{"compound": "Ba1 Hg1 O6 V2", "space_group": "Pmn21", "method": "ML-DFT-r2SCAN", "predicted energy band gap [eV]": 1.95}
{"compound": "Sc2Cu2In", "space_group": "P4/mbm", "method": "ML-r2SCAN+rVV10", "predicted energy band gap [eV]": 0.00}
{"compound": "Cr2 Li1 N10 Sc7", "space_group": "Pm-3", "method": "ML-DFT-PBEsol", "predicted energy band gap [eV]": 0.00}
{"compound": "Mg2 Sn1 Te3", "space_group": "Pc", "method": "ML-r2SCAN+rVV10", "predicted energy band gap [eV]": 1.33}
{"compound": "F1 O3 V2", "space_group": "Amm2", "method": "ML-r2SCAN+U", "predicted energy band gap [eV]": 0.40}
{"compound": "Bi1 Mo4 Te7 V1", "space_group": "P21", "method": "ML-r2SCAN+rVV10", "predicted energy band gap [eV]": 0.24}
{"compound": "Mo1 N4 Zn3", "space_group": "Pbca", "method": "ML-DFT-r2SCAN", "predicted energy band gap [eV]": 2.30}
{"compound": "Fr1 Mg3 P3 Zn1", "space_group": "Pmm2", "method": "ML-DFT-r2SCAN", "predicted energy band gap [eV]": 1.53}
{"compound": "CaCu5In7", "space_group": "Imm2", "method": "ML-DFT-r2SCAN", "predicted energy band gap [eV]": 0.00}
{"compound": "BiLaSb2O8", "space_group": "I-4m2", "method": "ML-DFT-r2SCAN", "predicted energy band gap [eV]": 2.99}
{"compound": "Co1 Nb3 Ni1 Ti1", "space_group": "P-3m1", "method": "ML-DFT-r2SCAN", "predicted energy band gap [eV]": 0.00}
{"compound": "Bi2 Hf3 Rb2 Te10", "space_group": "P42/m", "method": "ML-r2SCAN+rVV10", "predicted energy band gap [eV]": 0.80}
{"compound": "BaLa6Pd2O14", "space_group": "C2/m", "method": "ML-DFT-r2SCAN", "predicted energy band gap [eV]": 2.13}
{"compound": "Pb1 Sn1 Sr1", "space_group": "P2/m", "method": "ML-r2SCAN+rVV10", "predicted energy band gap [eV]": 0.00}
{"compound": "As2 La1 Y2", "space_group": "P4/mbm", "method": "ML-r2SCAN+rVV10", "predicted energy band gap [eV]": 0.00}
{"compound": "Ce7 Rh3", "space_group": "P63mc", "method": "ML-DFT-r2SCAN", "predicted energy band gap [eV]": 0.00}